| Formula | Space group | Case | Theory | Remark | (+1/0) level relative to the valence band maximum [eV] |
|---|---|---|---|---|---|
| Cu3Ga3Te4Se2 | C2, No. 5 | magnesium at the copper position | ML-r²SCAN+rVV10 with HSE06 band edges | further charges may be stable | 1.3 |
| Ca2HfSe4 | Pbam, No. 55 | selenium-on-hafnium antisite defect | ML-DD-RSH-CAM | further charges may be stable | 0.4 |
| BiIrSe | P213 | Bi vacancy | ML-DD-RSH-CAM | further charges may be stable | 0.5 |
| Ba4Sb6O19 | I23, No. 197 | chlorine at the oxygen position | ML-DD-RSH-CAM | further charges may be stable | 4.2 |
| MgZnO2 | P3m1 | Li on O's site | ML-r²SCAN with HSE06 band edges | further charges may be stable | 3.3 |
| MgNiS2 | P-4m2, No. 115 | sulfur self-interstitial | ML-r²SCAN with HSE06 band edges | further charges may be stable | 0.5 |
| LuNbO4 | I41/a | V on Nb's site | ML-r²SCAN with HSE06 band edges | further charges may be stable | 1.0 |
| WS2 | P63/mmc | interstitial H | ML-r²SCAN | further charges may be stable | 1.1 |
| NaScW2O8 | P2/c | Nb on W's site | ML-r²SCAN+rVV10 with HSE06 band edges | further charges may be stable | 1.0 |
| CdZnSe2 | Cm, No. 8 | niobium at the zinc position | ML-r²SCAN+rVV10 with HSE06 band edges | further charges may be stable | 1.4 |
| In2SbP | P-4m2 | Sb on In's site | ML-DD-RSH-CAM | further charges may be stable | 0.5 |
| GaAlSb2 | R3m, No. 160 | antimony self-interstitial | ML-r²SCAN with HSE06 band edges | further charges may be stable | 0.4 |
| zinc monosulfide | F-43m, No. 216 | sulfur self-interstitial | ML-HSE06 | further charges may be stable | 0.6 |
| silver antimony disulfide | C2/c, No. 15 | nitrogen at the sulfur position | ML-HSE06 | further charges may be stable | 0.2 |
| strontium tetrafluoroborate | C2/m, No. 12 | boron vacancy | ML-r²SCAN with HSE06 band edges | further charges may be stable | 2.5 |
| Sr2Si2Se5 | P2_1/c, No. 14 | fluorine at the selenium position | ML-r²SCAN+rVV10 with HSE06 band edges | further charges may be stable | 1.9 |
| HgBe2S3 | Fdd2, No. 43 | sulfur-on-beryllium antisite defect | ML-HSE06 | further charges may be stable | 1.0 |
| BaAu2SnS4 | C2221 | interstitial H | ML-r²SCAN+rVV10 with HSE06 band edges | further charges may be stable | 0.9 |
| Er10Al6Fe4As10O45 | Pna2_1, No. 33 | germanium at the erbium position | ML-r²SCAN with HSE06 band edges | further charges may be stable; 4f levels left out | 1.2 |
| trigermanium tetranitride | Fd-3m, No. 227 | carbon at the nitrogen position | ML-r²SCAN with HSE06 band edges | further charges may be stable | 0.9 |
| BiCuO2 | P2_1/m, No. 11 | nickel at the copper position | ML-DD-RSH-CAM | further charges may be stable | 1.8 |
| Ba5Nd3F19 | R3m | F vacancy | ML-r²SCAN with HSE06 band edges | further charges may be stable; 4f levels left out | 7.1 |
| Mg2ZnF6 | P4_2/mnm, No. 136 | fluorine vacancy | ML-DD-RSH-CAM | further charges may be stable | 8.9 |
| RbSb2 | C2/m, No. 12 | tellurium at the antimony position | ML-HSE06 | further charges may be stable | 0.4 |